Estimates for ideal, clean interfaces

ML-predicted r2SCAN+rVV10 gives Pbcn AlTaO4(010) on I4/mmm Ca4As2O(001) a work of separation W$_{sep}$ of 1.8 J m-2.
ML-predicted r2SCAN+rVV10 predicts that P6/mmm YGa2(11-20) on Pmmn RuB2(100) has a work of separation W$_{sep}$ of 2.74 J m-2.
ML-predicted r2SCAN+rVV10 predicts that RuAl(110) in contact with wolframite-structured MgWO$_{4}$(010) (remark: this method failed a lab check: a work of adhesion's change between two substrates) has a work of separation W$_{sep}$ of 0.94 J m-2.
ML-predicted r2SCAN+rVV10 gives an AlTi$_{4}$N$_{3}$(0001)/Pt$_{3}$Ge$_{2}$(100) junction a work of separation W$_{sep}$ of 4.8 J m-2.
ML-predicted r2SCAN+rVV10 gives a TaNi$_{3}$(001)/Cr(110) junction a work of separation W$_{sep}$ of 4.44 J m-2.
ML-predicted r2SCAN+rVV10 gives P4/mbm RbAlF4(100) on R-3m Ba3Nb2O8(0001) a work of separation W$_{sep}$ of 0.51 J m-2.
ML-predicted r2SCAN+rVV10 predicts that a Ti$_{2}$Se(110)/Fe(111) junction has a work of separation W$_{sep}$ of 4.24 J m-2.
ML-predicted r2SCAN+rVV10 gives an Ag(111)/Hf$_{5}$Ge$_{3}$(0001) junction a work of separation W$_{sep}$ of 2.57 J m-2.
ML-predicted r2SCAN+rVV10 gives I4/mmm Hf3Te2(001) on Fm-3m BaF2(111) (remark: this method failed a lab check: work of separation) a work of separation W$_{sep}$ of 0.29 J m-2.
ML-predicted r2SCAN+rVV10 gives a Ta$_{2}$C(01-11)/WSi$_{2}$(101) junction a work of separation W$_{sep}$ of 3.66 J m-2.
ML-predicted r2SCAN+rVV10 gives an AuSn$_{4}$(010)/HgCdTe$_{2}$(001) [zincblende (100)] junction (remark: this method failed a lab check: work of separation) a work of separation W$_{sep}$ of 0.41 J m-2.
ML-predicted r2SCAN+rVV10 predicts that a PdSb$_{2}$(110)/RhSi(110) junction has a work of separation W$_{sep}$ of 2.02 J m-2.
ML-predicted r2SCAN+rVV10 predicts that a Cu(111)/Ni$_{3}$C(11-23) junction has a work of separation W$_{sep}$ of 3.65 J m-2.
ML-predicted r2SCAN+rVV10 gives Ru(0001) in contact with C49-structured ZrSi$_{2}$(001) (remark: this method has passed no lab check, and failed one on pairs that react) a work of separation W$_{sep}$ of 4.27 J m-2.
ML-predicted r2SCAN+rVV10 gives a ZrN(100)/Ba$_{2}$OTe(001) junction (remark: this method failed a lab check: work of separation) a work of separation W$_{sep}$ of 0.6 J m-2.
ML-predicted r2SCAN+rVV10 gives Li(110) in contact with CrB-structured NbB(111) (remark: this method has passed no lab check, and failed one on pairs that react) a work of separation W$_{sep}$ of 2.16 J m-2.
ML-predicted r2SCAN+rVV10 predicts that Fm-3m Co2FeSi(110) on P-43m Cu3VSe4(110) (remark: this method failed a lab check: work of separation) has a work of separation W$_{sep}$ of 1.49 J m-2.
ML-predicted r2SCAN+rVV10 predicts that a HoS(100)/V$_{3}$B$_{2}$(100) junction has a work of separation W$_{sep}$ of 2.36 J m-2.
ML-predicted r2SCAN+rVV10 predicts that a HoRh(100)/MnAl(001) junction has a work of separation W$_{sep}$ of 4.1 J m-2.
ML-predicted r2SCAN+rVV10 predicts that a HoTl(100)/Si(110) junction (remark: this method failed a lab check: work of separation) has a work of separation W$_{sep}$ of 3.16 J m-2.
ML-predicted r2SCAN+rVV10 predicts that a MgPd(100)/Mg$_{3}$NF$_{3}$(100) junction (remark: this method failed a lab check: work of separation) has a work of separation W$_{sep}$ of 1.25 J m-2.
ML-predicted r2SCAN+rVV10 gives a ScAlN$_{2}$(010) [wurtzite (10-10)]/Ca$_{4}$Sb$_{2}$O(001) junction a work of separation W$_{sep}$ of 1.03 J m-2.
ML-predicted r2SCAN+rVV10 predicts that Pa-3 SrN2O6(100) on I4/mmm K2MgH4(001) has a work of separation W$_{sep}$ of 0.32 J m-2.
ML-predicted r2SCAN+rVV10 gives a Na(111)/BeSe(110) junction (remark: this method failed a lab check: work of separation) a work of separation W$_{sep}$ of 0.56 J m-2.
ML-predicted r2SCAN+rVV10 predicts that a Co$_{2}$FeAl(110)/PdSe$_{2}$(001) junction (remark: this method failed a lab check: work of separation) has a work of separation W$_{sep}$ of 1.84 J m-2.
ML-predicted r2SCAN+rVV10 gives Be(0001) on AlN(11−20) (wurtzite structure) (remark: this method failed its lab check) a work of separation W$_{sep}$ of 1.76 J m-2.
ML-predicted r2SCAN+rVV10 predicts that a B$_{13}$C$_{2}$(0001)/SrCaGe(001) junction (remark: this method failed a lab check: work of separation) has a work of separation W$_{sep}$ of 1.91 J m-2.
ML-predicted r2SCAN+rVV10 predicts that Cmcm CaAg(001) on P42/mnm IrO2(100) has a work of separation W$_{sep}$ of 3.07 J m-2.
ML-predicted r2SCAN+rVV10 gives a Co$_{2}$Si(101)/Li$_{3}$P(10-10) junction (remark: this method failed a lab check: work of separation) a work of separation W$_{sep}$ of 1.81 J m-2.
ML-predicted r2SCAN+rVV10 gives a WC(10-10)/KInTe$_{2}$(100) junction (remark: this method failed a lab check: work of separation) a work of separation W$_{sep}$ of 0.69 J m-2.
ML-predicted r2SCAN+rVV10 predicts that a V(110)/zinc-blende BN(100) junction (remark: this method failed a lab check: work of separation) has a work of separation W$_{sep}$ of 5.09 J m-2.
ML-predicted r2SCAN+rVV10 predicts that a RbLuSe$_{2}$(0001)/BaMoO$_{4}$(112) junction has a work of separation W$_{sep}$ of 0.35 J m-2.